Estimated by a model fitted to DFT

Li<sub>2</sub>Te(111)/Pd<sub>3</sub>P<sub>2</sub>S<sub>8</sub>(0001)
functional: ML-estimated r²SCAN+rVV10
work of separation: 0.16 J/m²

NiS(02-21)/PtAs<sub>2</sub>(110)
functional: ML-estimated r²SCAN+rVV10
remark: this method failed a lab check: work of separation
work of separation: 1.5 J/m²

NbO(100)/NbRh<sub>3</sub>(100)
functional: ML-estimated r²SCAN+rVV10
work of separation: 4.83 J/m²

Cr(110) on V-ended V3Si(111) (A15 structure)
functional: ML-estimated r²SCAN+rVV10
remark: this method has passed no lab check, and failed one on pairs that react
work of separation: 4.14 J/m²

C2/m TaSb2(10-1) on I4/mcm Pt3Ge(101)
functional: ML-estimated r²SCAN+rVV10
work of separation: 1.93 J/m²

rhombohedral CuAlO<sub>2</sub>(01-12)/MgO(100)
functional: ML-estimated r²SCAN+rVV10
work of separation: 1.74 J/m²

V<sub>2</sub>GaC(10-10)/Ru<sub>2</sub>B<sub>3</sub>(10-10)
functional: ML-estimated r²SCAN+rVV10
work of separation: 3.41 J/m²

RbCl(100)/Cu<sub>2</sub>SiSe<sub>3</sub>(010)
functional: ML-estimated r²SCAN+rVV10
work of separation: 0.22 J/m²

P21/m PbTi3O7(100) on F-43m SiGe(110)
functional: ML-estimated r²SCAN+rVV10
work of separation: 1.33 J/m²

P42/nmc ZrO2(100) on R-3c TeO3(01-12)
functional: ML-estimated r²SCAN+rVV10
work of separation: 1.47 J/m²

Ir<sub>2</sub>Si(001)/CoSi<sub>2</sub>(111)
functional: ML-estimated r²SCAN+rVV10
work of separation: 3.51 J/m²

Pm-3n V3Sn(110) on Cmcm Sr2Ta2O7(010)
functional: ML-estimated r²SCAN+rVV10
remark: this method failed a lab check: work of separation
work of separation: 2.13 J/m²

Bi<sub>3</sub>Se<sub>4</sub>(0001)/CaAgAs(10-10)
functional: ML-estimated r²SCAN+rVV10
remark: this method failed a lab check: work of separation
work of separation: 0.95 J/m²

Zn(0001) on Pb-ended PbTiO3(100) (tetragonal perovskite structure)
functional: ML-estimated r²SCAN+rVV10
remark: this method failed a lab check: a work of adhesion's change between two substrates
work of separation: 0.5 J/m²

Ni<sub>3</sub>Si(110)/PtTe<sub>2</sub>(0001)
functional: ML-estimated r²SCAN+rVV10
work of separation: 2.2 J/m²

Cd(0001) on OsB2(210) (ruthenium diboride structure)
functional: ML-estimated r²SCAN+rVV10
remark: this method has passed no lab check, and failed one on pairs that react
work of separation: 1.87 J/m²

Pm-3m SrTiO3(100) on Pnma CaTiO3(001)
functional: ML-estimated r²SCAN+rVV10
work of separation: 1.18 J/m²

Pb(100)/AlAs(100)
functional: ML-estimated r²SCAN+rVV10
remark: this method failed a lab check: work of separation
work of separation: 0.91 J/m²

NbPd<sub>3</sub>(101)/MnO<sub>2</sub>(100)
functional: ML-estimated r²SCAN+rVV10
remark: this method failed a lab check: work of separation
work of separation: 3.84 J/m²

Y<sub>4</sub>C<sub>5</sub>(110)/PdCoO<sub>2</sub>(01-15)
functional: ML-estimated r²SCAN+rVV10
work of separation: 2.89 J/m²

Pt<sub>3</sub>Si(10-1)/MgPd(100)
functional: ML-estimated r²SCAN+rVV10
work of separation: 3 J/m²

MgO(100)/tetragonal ZrO<sub>2</sub>(001)
functional: ML-estimated r²SCAN+rVV10
work of separation: 0.7 J/m²

MoB<sub>2</sub>(01-12)/ThTe(100)
functional: ML-estimated r²SCAN+rVV10
work of separation: 3.88 J/m²

Pm-3m TbZn(110) on Pm-3m LaSn3(110)
functional: ML-estimated r²SCAN+rVV10
work of separation: 1.97 J/m²

Pt<sub>2</sub>Si(100)/rhombohedral CuAlO<sub>2</sub>(01-12)
functional: ML-estimated r²SCAN+rVV10
remark: this method failed a lab check: work of separation
work of separation: 1.07 J/m²

Mg<sub>2</sub>Si(110)/KO(010)
functional: ML-estimated r²SCAN+rVV10
work of separation: 0.73 J/m²

C2/m Ga2O3(100) on F-43m TiCoSb(110)
functional: ML-estimated r²SCAN+rVV10
work of separation: 1.19 J/m²

Pm-3m Ti3AlN(110) on C2/c Cu6Sn5(001)
functional: ML-estimated r²SCAN+rVV10
work of separation: 3.38 J/m²

Li(100)/ZrGe(010)
functional: ML-estimated r²SCAN+rVV10
work of separation: 1.79 J/m²

Pm-3m NbIr3(110) on P4/nmm ZrSiS(001)
functional: ML-estimated r²SCAN+rVV10
work of separation: 2.3 J/m²

SrPd<sub>2</sub>(100)/Fe(110)
functional: ML-estimated r²SCAN+rVV10
work of separation: 2.64 J/m²

SrTl(111)/YPd<sub>3</sub>(111)
functional: ML-estimated r²SCAN+rVV10
work of separation: 2.43 J/m²